Estimates, from a fitted model

Columns: ML-estimated θ_D [kelvin]; ML-estimated melting point [K]; ML-estimated atomic volume Ω [Å³]
Ge2S3Te (P-3m1) is 192 835 26.7
TiGeRu1.75Ir0.25 (Fm-3m) is 456 2037 13.99
Co0.3Pt1.7 is 262 1723 14.54
lutetium iron boride (LuFe3B2) (P6/mmm) is 462 1967 11.25
intermetallic CeNiSn4 is 232 1175 23.2
SrFe5As3 is 302 1378 15.73
intermetallic BiPd0.15Au1.85 is 143 877 20.8
intermetallic NiBi2Pd is 185 978 20.6
intermetallic Pd5Rh3 is 359 1841 14.33
intermetallic Zr2Ni0.48Fe0.52 is 235 1291 18.77
intermetallic YbNi is 202 1197 18.94
manganese copper telluride (Mn3Cu2Te5) is 178 1090 25.2
Ba2Mn3Cu2As4O9 is 293 1235 15.87
intermetallic ScFe5Al7 is 543 1564 14.00
cerium lanthanum chromium arsenide (Ce0.05La0.95Cr4As12) is 352 1394 18.20
intermetallic Bi0.2Zn0.8 (P63/mmc) is 169 487 21.5